Estimates, from a fitted model

Columns: ML-estimated lattice parameter [Å]; ML-estimated room-temperature thermal conductivity [W/(cm K)]; ML-estimated volume per atom [Å³]
YbAgC [P$\bar{6}$m2, No. 187], 4.048, 0.059, 16.6
Zr4P3 [I-43d], 8.11, 0.10, 17.8
Ta1.86Zn0.6Ni0.87P0.4Pd0.27 [I-4], 10.17, 0.039, 14.9
SbSnTe$_3$ [R$\bar{3}$, No. 148], 5.964, 0.0055, 33
Ca(InH$_4$)$_2$ [P$\bar{3}$m1, No. 164], 5.985, 0.025, 14.5
Ba$_{0.9}$Pb$_{0.1}$TiO$_3$ [P4mm, No. 99], 3.970, 0.031, 12.9
LiYGe [P$\bar{6}$2m, No. 189], 6.65, 0.031, 20
MnNi4B2P [I4/mcm], 6.134, 0.15, 9.8
Ti$_3$Si$_{0.52}$Ge$_{0.48}$C$_2$ [P6$_3$/mmc, No. 194], 3.108, 0.31, 12.1
Li$_3$Ca$_3$InSb$_4$ [P6$_3$mc, No. 186], 7.99, 0.017, 26
BaYAlO4 [I4/mmm], 4.318, 0.027, 13.7
Cd$_3$Mo$_3$C$_{0.92}$N$_{0.08}$ [Fd$\bar{3}$m, No. 227], 11.01, 0.10, 16.4
KPrTi$_2$O$_6$ [Pm$\bar{3}$m, No. 221], 3.942, 0.035, 12.0
ZnFe$_3$Bi$_8$O$_{16}$ [Fd$\bar{3}$m, No. 227], 9.97, 0.013, 14.9
TbCu3(OH)6Br3 [P-3m1, no. 164], 6.95, 0.021, 12.9
GdBa$_3$RhO$_6$ [R$\bar{3}$c, No. 167], 9.86, 0.014, 16.2